Surrogate-model predictions

[ML-estimated HSE06] SiC in F-43m, tungsten migration by the interstitial mechanism, 3C, charge +3: kinetic barrier to long-range diffusion = 2.47 eV
[ML-predicted HSE06] monoclinic HfO2 in P21/c, Mg on Hf's site next to interstitial Ni: binding energy (positive if they attract) (Mg_Hf(-2) + Ni_i(+2) → Mg_Hf–Ni_i(0)) = 1.94 eV
[estimated HSE06] alpha-Al2O3 in R-3c, one Fe atom in place of a host Al atom as a nearest neighbour of Be at a site normally held by Al: binding energy (positive if they attract) (between neutral defects) = 0.75 eV